Properties predicted by machine learning for possibly hypothetical materials (not first-principles results)

Compound	Symmetry	Case	Theory	Remark	Result
Fm-3m Pt(111) on R-3m BaSiF6(11-20)	-	-	ML-r2SCAN+rVV10	this method failed a lab check	work of separation 0.40 J/m2
CsRbSeO3	P-3m1	(0001) surface	ML-DFT (r2SCAN)	-	ionisation energy 4.12 eV
CaIn2S4	I-4	Cr on Ca's site	ML-hybrid DFT (HSE06)	further charges may be stable	(+1/0) defect level above the top of the valence band 1.03 eV
Sc2Cd6Ge3	P-62m	-	ML-DFT (r2SCAN)	-	plasma frequency ωp 2.19 eV
BaMg3HfN4	No. 8	-	ML-DFT (r2SCAN)	-	high-frequency dielectric constant ε∞ 5.67
LiTaO3	No. 160	Li interstitial	ML-r2SCAN with HSE06 band edges	further charges may be stable	(+1/0) defect level above the top of the valence band 4.56 eV
Ra6HfO8	No. 225	-	ML-PBE0	-	high-frequency dielectric constant ε∞ 3.51
CaZnOS	No. 186	substitutional Dy on the Zn site	an ML model of the study of a defect (r2SCAN, against HSE06's band edges)	further charges may be stable	defect formation energy (DFE) with EF at the center of the band gap, under defect-favoring growth conditions 1.48 eV
Zn4HgBi2Te5Au3	C2	-	ML-hybrid DFT (HSE06)	-	estimated VBM–CBM gap 0.13 eV
KScSi2O6 (010) surface	No. 15	from the bulk band edges	ML-hybrid DFT (HSE06)	-	ionisation energy 7.77 eV
Ba15Zn10Ni15Ag3Au2	No. 2	-	ML-DFT (r2SCAN)	-	plasma frequency ωp 1.89 eV
Ca3Bi2	No. 164	-	ML-r2SCAN+rVV10	-	electron effective mass m* 0.61 m_0
Na2SeO4	No. 70	-	ML-GW (G₀W₀@r2SCAN)	-	estimated VBM–CBM gap 7.48 eV
NiTe2/single-layer MoSe2 contact	-	-	ML-r2SCAN+rVV10	-	work per unit area to rigidly separate the interface 0.30 J/m2
amorphous (SrO)0.46(MgO)0.29(SiO2)0.25	-	-	ML-DFT (r2SCAN)	a learned potential made the glass	formation energy per atom -3.08 eV/atom
Sb(0001) bonded to CaF2(110) (fluorite structure)	-	-	ML-r2SCAN+rVV10 with HSE06 band edges	-	n-SBH 5.30 eV
Ba4MoRu2O12	No. 166	-	ML-DFT (r2SCAN)	-	B0 112 GPa
Ti4Y5	R-3m	(10-10) surface	ML-DFT (r2SCAN)	-	work function 3.14 eV
MoP(0001) grown on WSe2(0001)	-	-	ML-r2SCAN+rVV10	this method failed a lab check	work of separation 1.60 J/m2
Y5Ni2Al3 (011) surface	No. 63	-	ML-DFT (r2SCAN)	-	work function 3.11 eV
SrTiO3 (130) surface	No. 63	from the bulk band edges	ML-DFT (r2SCAN)	-	ionisation energy 4.92 eV
4H-SiC channel with an a-Dy0.7B0.3O1.09N0.27 dielectric	-	-	ML-r2SCAN with hybrid band edges	a learned potential made the glass; this method failed a lab check; 4f levels left out	conduction band offset (insulator relative to the semiconductor) 0.45 eV
NaCuMgTiTe4	No. 11	-	ML-r2SCAN+U	without LO-TO splitting	highest optical phonon frequency at Γ 275 cm-1
orthorhombic Al2Mo3O12	-	substitutional C on the O site, under the most favorable growth conditions for the defect	ML-r2SCAN with HSE06 band edges	further charges may be stable	defect formation energy E^f for a mid-gap Fermi level 5.30 eV